* Rh<sub>2</sub>ZnPb (#225): ML-r2SCAN 400–700 nm absorption cross section per volume of a sphere in water in the small-particle limit 18 μm²/μm³
* La<sub>8</sub>IrGe<sub>5</sub> (#82): ML-r2SCAN transport spin polarisation 2 %